Q: What does ML-r2SCAN give for Ca1 K2 Mg7 O24 V6 (space group Imma, #74)?
A: The effective hole mass is 7.1 mₑ.

Task: estimate the ML model of a learned potential result for amorphous Ta38Si37Al25 oxynitride with 18% N.
Answer: mass density ρ<sub>m</sub> 4.66 g/cc

Q: What does ML-r2SCAN with HSE06 band edges give for a MgAu contact on Si (110) (remark: this method failed a lab check)?
A: The n-SBH is 0.65 eV.

Task: estimate the ML-r2SCAN result for Am1 O6 Pd1 Sb1 (space group P-31c, #163).
Answer: CBM effective mass 6.9 mₑ

Q: What does ML-r2SCAN+rVV10 give for amorphous Y<sub>0.42</sub>Al<sub>0.37</sub>Si<sub>0.21</sub>O<sub>x</sub>N<sub>y</sub> (N/(N+O) = 0.31) (remark: a learned potential made the glass)?
A: The energy of formation ΔE<sub>f</sub> is -2.81 eV per atom.

Q: What does an ML model of a dielectric-dependent hybrid + SOC give for the junction between Ba<sub>0.5</sub>Ca<sub>0.5</sub>Hf<sub>0.25</sub>Sn<sub>0.75</sub>O<sub>3</sub> and La<sub>0.5</sub>Bi<sub>0.5</sub>ScO<sub>3</sub> grown on Ba<sub>0.5</sub>Sr<sub>0.5</sub>Zr<sub>0.25</sub>Ge<sub>0.75</sub>O<sub>3</sub>(001) (remark: this method failed a lab check)?
A: The valence band offset E<sub>v</sub>(Ba<sub>0.5</sub>Ca<sub>0.5</sub>Hf<sub>0.25</sub>Sn<sub>0.75</sub>O<sub>3</sub>) − E<sub>v</sub>(La<sub>0.5</sub>Bi<sub>0.5</sub>ScO<sub>3</sub>) is -1.72 eV.

Task: estimate the ML-r2SCAN result for amorphous SiO2/HfO2 with an oxide layer of 75% P and 25% Ta (remark: a learned potential made the glass; this method failed a lab check; the HfO2 is largely crystalline).
Answer: gate threshold voltage shift -0.524 V

Task: estimate the ML-r2SCAN result for SrCa2Si (space group Pmmn).
Answer: predicted band gap E<sub>g</sub> 0.00 eV

Task: estimate the ML-HSE06 + SOC result for In0.1875Al0.4375Ga0.375N/AlN on GaN(0001) (remark: this method failed a lab check).
Answer: conduction band offset E<sub>c</sub>(AlN) − E<sub>c</sub>(In<sub>0.1875</sub>Al<sub>0.4375</sub>Ga<sub>0.375</sub>N) 1.44 eV

Q: What does ML-r2SCAN+rVV10 give for Cmce LaOS(201) on Pnma BaCu2Se2(100) (remark: this method failed a lab check)?
A: The work of separation is 1.14 J m⁻².

Q: What does ML-r2SCAN give for rubidium thallium rhenium oxide (Rb<sub>2</sub>Tl<sub>3</sub>Re<sub>5</sub>O<sub>20</sub>) (space group P3m1, #156)?
A: The CBM effective mass is 8.4 mₑ.

Q: What does ML-HSE06 give for As3 Mo1 Ni3 Sb1 Ta1 (space group P-42m, #111)?
A: The predicted band gap E<sub>g</sub> is 0.00 eV.